Rough figures, taken from calculations and perturbed at random.

Approximate HSE charge-state transition level (+1/0) under the CBM for an indium–manganese defect pair (In$_{Ga}$–Mn$_{Ga}$) in wurtzite GaN (P6$_3$mc, No. 186): about 1.94 eV.
Modelling R-3m RbHoS2(10-14) on R3m InGaZnO4(11-20) with approximate r²SCAN+rVV10, one finds that the ideal work of separation (W$_{sep}$) is 1.7 J m⁻².
Approximate HSE binding energy of the complex (neutral defects, isolated defects minus complex) for a silicon–vacancy defect pair (Si$_{Ga}$–V$_{P}$) in zincblende GaP (remark: Si_Ga–v_P can rearrange into a lower defect; v_P can rearrange into a lower defect): about 2.02 eV.
Approximate HSE predicts the binding energy of the complex (neutral defects, isolated defects minus complex) for a phosphorus–fluorine defect pair (P$_{Ge}$–F$_{i}$) in zincblende SiGe (ordered mixed crystal) (remark: F_i can rearrange into a lower defect) to be about 1.3 eV.
The approximate r²SCAN prediction for the ΔG$_{seg}$ at grain boundaries of the Ta(Cu) alloy at 800 K is about -1.1 eV.
For Fe on Ga's site next to Si on Ga's site in β-Ga2O3 (C2/m), approximate PBE0 gives the charge-state transition level (+1/0) referenced to the VBM as 3.5 eV.
The predicted vacancy–solute binding energy (positive values indicate attraction) for diffusion of the Re$_{Au}$-V$_{Au}$ complex in fcc Au (Fm$\bar{3}$m, No. 225), using approximate r²SCAN, is 0.07 eV.
Method: approximate r²SCAN; property: binding energy of the complex (Ge$_{Al}^{•}$ + Y$_{Al}^{×}$ -> (Ge$_{Al}$-Y$_{Al}$)$^{•}$, isolated defects minus complex); structure: a germanium–yttrium defect pair (Ge$_{Al}$–Y$_{Al}$) in sapphire (Al$_2$O$_3$); value: about 0.56 eV.
According to approximate HSE, the energy barrier for migration along [0 1 0] for Cu$_{i}$ migration in β-Ga$_2$O$_3$ (C2/m, No. 12, q=+1) equals about 0.10 eV.
When a chlorine–oxygen defect pair (Cl$_{S}$–O$_{S}$) in tungstenite (WS$_2$) (P6$_3$/mmc, No. 194) is treated with approximate HSE, the binding energy of the complex (neutral defects, isolated defects minus complex) is 0.60 eV.
Within the approximate HSE approximation, the charge-state transition level (+3/+2) under the CBM for an yttrium–vacancy defect pair (Y$_{Al}$–V$_{O}$) in α-Al$_2$O$_3$ (R$\bar{3}$c, No. 167) (remark: a lower state of Y_Al–v_O(+3) may be missing) takes the value 7.9 eV.
At the approximate r²SCAN+rVV10 with HSE06 band edges level, the E$_v$(SnSe$_2$) - E$_v$(ScOBr) for ScOBr on SnSe2 (remark: this method failed a lab check: barrier for holes) is about 2.0 eV.
With approximate r²SCAN, the lowest energy found at a separation of 3.23 Å relative to the nearest-neighbor pair (charge state 0) for Al on Zn's site next to N on O's site in wurtzite ZnO (P63mc) is about 0.18 eV.
With approximate r²SCAN+rVV10 with HSE06 band edges, the Schottky barrier height for holes for a cubic ScAl$_3$(110) contact to cubic SiGe(110) (remark: this method failed a lab check: a barrier's change between two metals on one substrate) is about 0.23 eV.
Going by approximate r²SCAN+rVV10 with HSE06 band edges, the E$_c$(SrFI) - E$_c$(SnS) for SrFI on SnS should be 1.19 eV.
We consider a germanium–hafnium defect pair (Ge$_{Al}$–Hf$_{Al}$) in sapphire (Al$_2$O$_3$), for which the approximate PBE0 binding energy of the complex (Ge$_{Al}$′ + Hf$_{Al}^{•}$ -> (Ge$_{Al}$-Hf$_{Al}$)$^{×}$, isolated defects minus complex) is 1.2 eV.
